Output of a DFT surrogate for possibly hypothetical materials (not first-principles results)

1. Sc$_{2}$BC$_{2}$ (space group No. 139): ML-r2SCAN+rVV10 enthalpy of formation -0.73 eV atom⁻¹
2. film of Pnma dinickel silicide (101) on R-3m RbYS$_{2}$(10-14): ML-r2SCAN+rVV10 with HSE06 band edges (remark: this method failed a lab check) Φ$_{Bn}$ 1.02 eV
3. Fe (space group No. 229), Nb as a dilute alloying solute: ML-r2SCAN solution enthalpy referenced to the pure solute element 0.16 eV
4. Ag5MnSe4 (space group P-4), (100) surface: ML-r2SCAN WF 5.48 eV
5. P4/mbm Hf3Si2(110) on Pnma SrGd2O4(100): ML-r2SCAN+rVV10 with HSE06 band edges (remark: this method failed a lab check; 4f levels left out) Φ$_{Bn}$ 1.13 eV
6. Hg2WO4 (space group C2/c), (010) surface: ML-r2SCAN+U ionization potential 7.03 eV
7. NpCu$_{3}$RuAuBr$_{14}$ (space group No. 14): ML-r2SCAN+rVV10 effective mass of a hole (m*$_{h}$) 6.2 m0
8. Ti$_{5}$Ge$_{3}$/silicon(110) metal-semiconductor junction: ML-r2SCAN with HSE06 band edges (remark: this method failed a lab check) Φ$_{Bn}$ 0.35 eV
9. Ra$_{3}$YPtRuO$_{9}$ (space group No. 12): ML-r2SCAN conduction-band effective mass 2.8 m0
10. Sr2Ca2Sc2TaAsO12 (space group P-1): ML-r2SCAN orientation-averaged linear expansion coefficient α(300 K) 8.6 ppm/K
11. LiHfON (space group I41md), at 300 K: ML-r2SCAN+U phonon thermal conductivity of the isotopically pure crystal 9.3 W m⁻¹ K⁻¹
12. (NOF$_{2}$)(BF$_{4}$) (space group No. 5): ML-r2SCAN+rVV10 estimated bandgap 3.31 eV